Estimates from a network trained on simulations for real and hypothetical materials (not first-principles results)

At the ML-r2SCAN meta-GGA level, Al$_2$O$_3$-Ga$_2$O$_3$-SrO-TiO$_2$ glass (molar ratio 36.1:31.9:16.8:15.1) (remark: a learned potential made the glass) shows a formation energy per atom (ΔE$_f$) of -2.83 eV/atom.
At the ML model of a learned potential level, amorphous Si53Ta29Ti18 oxynitride with 30% N shows a ρ of 4.38 g/cc.
According to ML-r²SCAN with HSE06 band edges, selenium replacing sulfur ($\mathrm{Se_{S}}$) in tetragonal PtS (in the growth limit that most favours this defect) (remark: further charges may be stable) has a defect formation energy E^f for a mid-gap Fermi level of 0.16 eV.
At the ML-r²SCAN+rVV10 level, monolayer SnS on 1T-TaSe2 shows an unrelaxed separation energy per unit area of 0.36 J/m^2.
According to an ML model of a dielectric-dependent hybrid + SOC, CaTiO$_3$/LaAlO$_3$, strained to CaZr$_{0.5}$Ti$_{0.5}$O$_3$ (001) (remark: this method failed a lab check) has a ΔE$_v$ (first layer relative to the second layer) of 0.08 eV.
According to ML-DD-r²SCANH with spin-orbit coupling, TlSb(AsO$_4$)$_2$ (P-3, No. 147) has an estimated band-gap energy of 5.42 eV.
According to ML-r²SCAN+rVV10, PdSe$_2$ monolayer in contact with Ni(100) has an unrelaxed separation energy per unit area of 3.41 J/m^2.
According to ML-r²SCAN with HSE06's shift, Hf$_{0.4}$Al$_{0.35}$Zr$_{0.25}$O$_{0.73}$N$_{0.73}$ glass (remark: a learned potential made the glass; this method failed a lab check) has an estimated band gap energy by the Tauc method of 3.38 eV.
At the ML-HSE06 + SOC level, In$_{0.8125}$Ga$_{0.1875}$As$_{0.5}$P$_{0.5}$/In$_{0.3125}$Al$_{0.6875}$As$_{0.8125}$P$_{0.1875}$, strained to InP (001) (remark: this method failed a lab check) shows a ΔE$_c$ (second layer relative to the first layer) of 0.70 eV.
According to ML-r2SCAN meta-GGA, Ti$_3$Ta$_2$MoB$_4$ (Amm2, No. 38) has a formation energy from the elements of -0.72 eV/atom.
According to ML-r²SCAN+rVV10, PdCu$_3$(110) covered by CoGe(100) (remark: this method failed a lab check) has a W$_{sep}$ of 3.30 J/m^2.
At the ML-r2SCAN meta-GGA level, the (130) surface of Gd3Si2O8F (Ima2) shows a VBM depth below vacuum of 6.19 eV.
At the ML-r²SCAN+rVV10 level, Al$_2$O$_3$-SiO$_2$-La$_2$O$_3$ glass (molar ratio 61.2:27.6:11.2) (remark: a learned potential made the glass) shows a formation energy per atom (E$_{form}$) of -3.27 eV/atom.
At the ML-r2SCAN meta-GGA level, Mn$_3$Sn$_2$ (R-3m, No. 166) shows an ω$_p$ of 2.41 eV.
At the ML-r²SCAN+rVV10 level, Cs8Rb4Sb8H27Cl9 (P-3m1) shows a rigidity modulus of 7.1 GPa.
At the ML-r²SCAN+rVV10 level, C$_{20}$H$_{16}$ClNTe (P-1, No. 2) shows a hole effective mass m$_h$* of 7.7 m_0.
According to ML-r2SCAN meta-GGA, a Ni$_5$Ga$_3$/H-terminated diamond(111) Schottky contact has an interface energy E$_{int}$ of 0.42 J/m^2.
According to ML-r²SCAN+U, Fr2RbRhF6 (Fm-3m) has a CBM effective mass of 2.9 m_0.
According to ML-r2SCAN meta-GGA, LaZn$_4$InPt$_4$ (C2/m, No. 12) has a formation energy from the elements of -0.70 eV/atom.
At the ML-RPBE level, Pd$_4$Zn$_3$Al(100) (I4/mmm, No. 139) shows an adsorption energy of atomic nitrogen at the GGA-RPBE level of 0.96 eV.
At the ML-r2SCAN meta-GGA level, Sr$_3$In$_2$O$_5$H$_2$ (I4/mmm, No. 139) shows a hole effective mass m$_h$* of 0.80 m_0.
At the ML-r2SCAN meta-GGA level, CoNiB$_2$ (P2$_1$/m, No. 11) shows an ω$_p$ of 3.49 eV.
According to ML-r2SCAN meta-GGA, Cd6Sn16Pt3O43 (Pbam) has a static dielectric constant ε$_0$ of 12.7.
According to ML-r2SCAN meta-GGA, Se$_{57}$Ga$_{31}$In$_{12}$ glass (remark: a learned potential made the glass) has a static relative permittivity ε$_r$ of 13.6.